Estimates, from a fitted model

compound | ML-estimated χ [eV]
Sr₃La₄O₉ 0.57
Rb₂MgF₄ -1.00
BaGeSNCl 2.34
SiH₄ 0.87
Co₀.₆₇Se₀.₂S₁.₈ 4.41
SnH₅CI₁.₅Br₁.₅N₂ 3.89
SnH₅CN₂O₃ 2.82
CH6NSnF3 2.39
Zn₀.₉Sn₁.₁N₂ (P6₃mc) 4.52
ZnCo₂Se₂S₂ 4.49
Ba₃La₂N₄ (P2₁/c) 1.25
BaTeIrSe2 3.63
MgB₂H₂N₃Cl 1.81
HfCu₄Ge₂Pb₂Se₁₀ 4.02
CsK₂As 0.90
NiH₈C₆N₆O₂ 3.45
Cs₅Ga₃F₁₄ 0.68
Sr4Te3S 2.34
Zn1.56Sn0.44N2 4.18
Li₁.₆₀₂Au₀.₁₇₈Se 2.69
MoH₆ 2.59
Fe₃SnH₆CN (Pc) 3.10
OH₆NTeCl₃ 3.45
As₀.₂P₀.₈ 4.02